The following values are all machine-learning estimates of the named functional's results, rather than calculations or measurements. Some random noise has been added.

Within surrogate HSE, the E<sub>b</sub> (neutral pair from neutral constituents, > 0 is attractive) for a complex of the fluorine interstitial and the manganese interstitial in zinc blende Si<sub>0.5</sub>Ge<sub>0.5</sub> (an ordered alloy) comes to 0.00 eV.
Applied to the W interstitial at an interface site in the amorphous Ga0.7La0.3O1.5/Si(100) stack (remark: an idealized interface; a learned potential made the glass), surrogate r²SCAN gives the segregation energy (best interface site versus semiconductor bulk, negative values favour pile-up) as about 0.1 eV.
For Sn on the Ge sublattice at the interface that Ge(111) forms with Y3Si5 (remark: an idealized interface), the energy of segregation (dopant at the optimal interface site minus dopant in the semiconductor) at the surrogate r²SCAN level of theory is about -0.20 eV.
If surrogate HSE is used for a substitutional As impurity at the Ge site neighboring the Cr interstitial in zinc-blende Si₀.₅Ge₀.₅ (F4̄3m, ordered mixed crystal), the resulting binding energy for neutral defects (> 0 is attractive) is 0.3 eV.
For reference, the surrogate HSE association energy for neutral defects (positive means attraction) for O incorporated on the Si sublattice complexed with Br incorporated on the Ge sublattice in zinc-blende Si₀.₅Ge₀.₅ (F-43m, cubic, alloy in an ordered configuration) is 2.4 eV.
